Output of a DFT surrogate (not first-principles results)

Ni9Ga2Sn in P4/mmm
functional: ML-r²SCAN
shear modulus: 89 GPa

Ba3Mn2In4 in C2/m
functional: ML-r²SCAN
shear modulus: 18.4 GPa

Cu4SiP8 in I41/a, Se_P, Δμ at the growth limit of lowest defect ΔHf
functional: ML-r²SCAN with HSE06 band edges
remark: further charges may be stable
formation energy with Fermi level in mid gap: 1.08 eV

GeV2Te4 in C2/m, (001)-oriented surface
functional: an ML model of the study of adsorption in HSE06+D4 (starting from r²SCAN+rVV10's structures)
adsorption energy of O by HSE06+D4: 0.90 eV

Ra2Sn3O8 in C2/m, at 300 K
functional: ML-r²SCAN
isotopically pure lattice thermal conductivity: 5.8 W/(m K)

Si0.34375Ge0.65625/Si0.25Ge0.65625Sn0.09375 on Si(001)
functional: ML-HSE06+SOC
remark: this method failed a lab check
electron barrier from the first layer into the second: -0.03 eV

amorphous Sn56In33Ga11 oxide
functional: ML-r²SCAN
remark: a learned potential made the glass
static dielectric constant: 14.9

Mo4B3 in C2/m, (20-1)-oriented surface
functional: ML-r²SCAN
surface energy: 3.10 J/m2

La6In6Ni5S6 in P63mc
functional: ML-r²SCAN+rVV10
plasma frequency: 1.48 eV

melt-quenched amorphous Mg0.61Te0.24Se0.15
functional: ML-r²SCAN with HSE06's shift
remark: a learned potential made the glass; this method failed a lab check
predicted Tauc gap: 2.28 eV

MnRu2SnAl4 in R-3m
functional: ML-r²SCAN
energy of formation: -0.43 eV/atom

Al4GeO8 in C2/m, Li on Ge's site, in the growth that favours it most
functional: ML-r²SCAN with HSE06 band edges
remark: further charges may be stable
formation energy with Fermi level in mid gap: 3.20 eV